Properties predicted by machine learning for materials that may not exist.

Task: estimate the ML model of the study of a defect (r2SCAN+rVV10, against HSE06's band edges, with one trapped carrier's self-interaction removed) result for Cl_O in ordered Hf₀.₂₅Zr₀.₇₅SnO₃ (space group P1) (remark: further charges may be stable).
Answer: formation energy of the defect with the Fermi level at mid-gap, under growth conditions that favour it 1.66 eV

Q: What does ML-RPBE give for the YAl₂Ir₂ (10-12) surface (space group P-3m1)?
A: The E_ads(N) from RPBE is -0.53 eV.

Q: What does ML-HSE06 give for Pb₂₆BeS₂₇ (space group R3m)?
A: The estimated VBM–CBM gap is 0.98 eV.

Q: What does ML-r2SCAN+rVV10 give for Se₆₆Ga₃₄ glass (remark: a learned potential made the glass)?
A: The energy of formation ΔEf is -0.49 eV per atom.

Task: estimate the ML-r²SCAN result for Zr₃Ti₄Te₆Pt₁₈Rh₂ (space group I4/mmm).
Answer: plasma frequency 2.65 eV

Q: What does ML-r²SCAN give for paired Rh-on-Zn and Zn-on-Rh antisites in Nd₂ZnRhO₆ (space group Cm) (charge: 0)?
A: The E_f (close antisite pair) is 0.51 eV.

Q: What does ML-r²SCAN give for ZnTiO₃ (space group Pna2₁)?
A: The average lattice thermal conductivity κL at 300 K without isotope scattering (Boltzmann transport equation, r2SCAN) is 3.3 W/(m·K).

Task: estimate the ML-r2SCAN+rVV10 result for Fr₂CdTe₂ (space group Ibam).
Answer: me* 0.224 mₑ

Task: estimate the ML-r²SCAN result for a neutral O vacancy in YIn3O6 (space group P21/c) (O-rich).
Answer: energy of formation 4.37 eV

Q: What does ML-r2SCAN+rVV10 give for amorphous Si47Al34Ca19 oxide (remark: a learned potential made the glass)?
A: The energy of formation ΔEf is -3.15 eV per atom.

Q: What does ML-r2SCAN+U give for CuFe₂O₂F₄ (space group P4₂nm) (at 300 kelvin)?
A: The lattice thermal conductivity κ_pure of isotopically pure material is 6.7 W/(m·K).

Q: What does ML-PBE0 give for N_O in Ga₂O₃ (space group C2/m) (remark: further charges may be stable)?
A: The ε(0/-1) − Ev is 3.43 eV.